{"formula": "Al₂Mg₂S₅", "sg": "P1, triclinic", "xc": "ML-r2SCAN", "bulk modulus K [GPa]": 41.9}